We used a machine-learned model to estimate what the named method would give for every value below; these are not calculations or measurements. Some random noise has been added.

When Cr(110) in contact with VSi-ended A15-type V3Si(001) across an interface containing C at an areal density of 4.6 nm^-2 (remark: this method has passed no lab check, and failed one on pairs that react) is treated with surrogate r2SCAN+rVV10, the film-substrate work of separation (including relaxation, with the impurity remaining on the surface where it is more stable) is 4.33 J/m2.
The surrogate r2SCAN work of separation (relaxed, with the impurity staying on whichever surface gives the lower energy) for the Sn(100)/TaC(001) (rock salt structure) junction incorporating S at a dose of 6.4e14 cm^-2 (remark: not checked against measurements) is 0.6 J/m2.
The table lists the surrogate r2SCAN+rVV10 work of adhesion (energy per area to part the interface into relaxed surfaces, leaving the impurity where the energy is lower) for N-ended ε-Fe2N-type Ta2N(11-21) covered first with Cl at an areal density of 10.8 nm^-2 and then with AgMg(110) (remark: this method has passed no lab check, and failed one on pairs that react) as 0.7 J/m².
Surrogate r2SCAN | the K(110)-on-Ti-ended 211 MAX-type Ti2AlN(0001) interface carrying 4.4 N atoms per square nanometre (remark: not checked against measurements) | relaxed adhesion energy (work per area to split the interface, minimized over which surface keeps the impurity) | 1.1 J/m2
At the surrogate r2SCAN level, the film-substrate work of separation (including relaxation, with the impurity remaining on the surface where it is more stable) for tugarinovite-type MoO2(010) covered first with 11.2 atoms of Si per square nanometre and then with Sb(0001) (remark: not checked against measurements) is 0.4 J/m².
The surrogate r2SCAN interfacial work of separation (both surfaces relaxed, impurity retained by the one that binds it more strongly) for Sn(100) bonded to Pd2Si(10-11) (Fe2P structure) with 5.5 atoms/nm² of B in between (remark: not checked against measurements) is about 0.99 J/m².
Density functional theory with surrogate r2SCAN puts the work of separation for In(101)/N-ended ε-Fe2N-type Ta2N(-12-11) with 5.9e14 B atoms per square centimetre between film and substrate (remark: not checked against measurements) at 1.5 J/m2.
Property: separation energy per unit area (after relaxation, impurity kept on the side that minimizes the energy); system: the In(101)/Ni2Si(210) (Co2Si structure) boundary decorated with a sheet density of 4.8e14 Cl atoms per cm² (remark: this method has passed no lab check, and failed one on pairs that react); surrogate r2SCAN+rVV10 value: 1.4 J/m².
Using surrogate r2SCAN, we find that the film-substrate work of separation (including relaxation, with the impurity remaining on the surface where it is more stable) for Pb(111) on Ti-ended Ti2AlC(0001) (211 MAX structure) with 8.3 F atoms per square nanometre trapped beneath the film (remark: not checked against measurements) is 0.3 J/m2.
The predicted work of separation after relaxation for NiAl(110) on HfN(001) (rock salt structure) with 4.4e14 Ti atoms per square centimetre trapped beneath the film (remark: not checked against measurements), using surrogate r2SCAN, is about 2.31 J/m².
For the interfacial work of separation (both surfaces relaxed, impurity retained by the one that binds it more strongly) for TiN(001) on Hf-ended HfB2(0001) (aluminium diboride structure) with H impurities at 7.8e14 cm⁻² where the two meet (remark: this method has passed no lab check, and failed one on pairs that react), the surrogate r2SCAN+rVV10 value is 1.37 J/m².
The predicted work of adhesion (energy per area to part the interface into relaxed surfaces, leaving the impurity where the energy is lower) for TaN-ended ε-Fe2N-type Ta2N(10-11) coated with Au(001), with F at 14.1 atoms per nm² at the boundary (remark: this method has passed no lab check, and failed one on pairs that react), using surrogate r2SCAN+rVV10, is about 0.44 J/m².
Our surrogate r2SCAN estimate of the relaxed interfacial work of separation for rock salt-type MgO(001) covered first with 8.8 atoms/nm² of C and then with Au(001) (remark: not checked against measurements) is 0.05 J/m².
The value we adopt for the surrogate r2SCAN+rVV10 relaxed interfacial work of separation of Ga(010) deposited over B at a dose of 8.2e14 cm^-2 on corundum-type Al2O3(01-12) (remark: this method failed a lab check: a work of adhesion's change between two substrates) is 0.7 J/m².
Our surrogate r2SCAN+rVV10 estimate of the relaxed work of separation (cost per unit area of detaching the film, with the impurity on the more favourable face) for a film of TiN(001) on Ti-ended 312 MAX-type Ti3AlC2(0001) with 4.1 atoms/nm² of N at the interface (remark: this method has passed no lab check, and failed one on pairs that react) is 1.5 J/m².
For a system consisting of Cu(111) deposited over 10.7 atoms/nm² of H on B-ended NbB2(0001) (aluminium diboride structure) (remark: not checked against measurements), the surrogate r2SCAN separation energy per unit area (after relaxation, impurity kept on the side that minimizes the energy) is 0.9 J/m².
Based on surrogate r2SCAN, the relaxed separation energy per unit area for a film of Ca(111) on Al-ended Ti2AlC(0001) (211 MAX structure) with H at an areal density of 3.1 nm^-2 at the interface (remark: not checked against measurements) is estimated at about 1.4 J/m².
